Surrogate-model predictions

Task: estimate the ML-DFT-HSE06 result for the tantalum-beryllium pair (Ta_In–Be_i) in cubic InP [F-43m] (remark: shallow levels aren't counted).
Answer: E_CBM - E(+3/+4) 1.2 eV

Q: What does estimated DFT-HSE06 give for the lithium-lutetium pair (Li_Al–Lu_Al) in α-Al2O3 (remark: shallow levels aren't counted)?
A: The E_CBM - E(-2/-1) is 6.39 eV.

Task: estimate the ML-predicted DFT-HSE06 result for C on O's site next to Cd on Zn's site in wurtzite ZnO [P63mc] (remark: shallow levels aren't counted).
Answer: E_CBM - E(0/+1) 1.47 eV

Task: estimate the ML-predicted DFT-HSE06 result for the magnesium-nickel pair (Mg_Ga–Ni_i) in hexagonal GaN (remark: shallow levels aren't counted).
Answer: E_CBM - E(-1/0) 0.74 eV

Task: estimate the ML-predicted DFT-HSE06 result for the iron-iron pair (Fe_i–Fe_i) in zinc-blende GaAs [F-43m] (remark: shallow levels aren't counted).
Answer: E_CBM - E(+1/+2) 0.86 eV

Task: estimate the ML-estimated DFT-HSE06 result for the magnesium-lithium pair (Mg_La–Li_i) in hexagonal La2O3 [P-3m1] (remark: shallow levels aren't counted).
Answer: E_CBM - E(0/+1) 4.64 eV

Task: estimate the estimated DFT-HSE06 result for the vacancy-lithium pair (V_Zr–Li_i) in m-ZrO2 (remark: shallow levels aren't counted).
Answer: E_CBM - E(-1/+1) 3.65 eV

Task: estimate the surrogate DFT-HSE06 result for the arsenic-tin pair (As_C–Sn_C) in 4H-SiC (remark: shallow levels aren't counted).
Answer: E_CBM - E(+1/+2) 2.62 eV

Task: estimate the ML-DFT-HSE06 result for Se on N's site next to interstitial N in wurtzite AlN [P63mc] (remark: shallow levels aren't counted).
Answer: E_CBM - E(0/+2) 3.85 eV

Q: What does ML-estimated DFT-HSE06 give for the tantalum-vacancy pair (Ta_In–V_In) in bixbyite In2O3 (remark: shallow levels aren't counted)?
A: The E_CBM - E(-1/+2) is 1.15 eV.

Q: What does ML-predicted DFT-HSE06 give for the zinc-hydrogen pair (Zn_Sc–H_i) in cubic Sc2O3 (remark: shallow levels aren't counted)?
A: The E_CBM - E(-2/0) is 1.5 eV.

Q: What does surrogate DFT-HSE06 give for the beryllium-iron pair (Be_Hf–Fe_Hf) in monoclinic HfO2 [P21/c] (remark: shallow levels aren't counted)?
A: The E_CBM - E(-2/-1) is 3.95 eV.

Task: estimate the estimated DFT-HSE06 result for the aluminum-barium pair (Al_Mg–Ba_Mg) in periclase (MgO) (remark: shallow levels aren't counted).
Answer: E_CBM - E(+1/+2) 6.25 eV

Task: estimate the surrogate DFT-HSE06 result for the arsenic-vacancy pair (As_Ti–V_O) in tetragonal SrTiO3 [I4/mcm] (remark: shallow levels aren't counted).
Answer: E_CBM - E(+1/+3) 0.6 eV

Q: What does surrogate DFT-HSE06 give for the fluorine-tellurium pair (F_O–Te_O) in bixbyite Y2O3 (remark: shallow levels aren't counted)?
A: The E_CBM - E(+3/+5) is 5.23 eV.

Q: What does surrogate DFT-HSE06 give for the calcium-zirconium pair (Ca_Si–Zr_Si) in β-Si3N4 [P63/m] (remark: shallow levels aren't counted)?
A: The E_CBM - E(-2/-1) is 3.86 eV.

Task: estimate the surrogate DFT-HSE06 result for the hafnium-vacancy pair (Hf_B–V_As) in c-BAs (remark: shallow levels aren't counted).
Answer: E_CBM - E(-1/0) 0.16 eV

Task: estimate the ML-DFT-HSE06 result for the oxygen-oxygen pair (O_i–O_i) in 2H-WSe2 (remark: shallow levels aren't counted).
Answer: E_CBM - E(-2/0) 0.23 eV

Task: estimate the estimated DFT-HSE06 result for Ba on Ga's site next to Br on O's site in beta-Ga2O3 [C2/m] (remark: shallow levels aren't counted).
Answer: E_CBM - E(0/+1) 3.16 eV

Task: estimate the ML-estimated DFT-HSE06 result for the hafnium-sulfur pair (Hf_C–S_C) in cubic diamond (C) (remark: shallow levels aren't counted).
Answer: E_CBM - E(0/+1) 2.07 eV

Task: estimate the estimated DFT-HSE06 result for Mo on B's site next to a vacancy of B in h-BN [P63/mmc] (remark: shallow levels aren't counted).
Answer: E_CBM - E(-1/0) 2.55 eV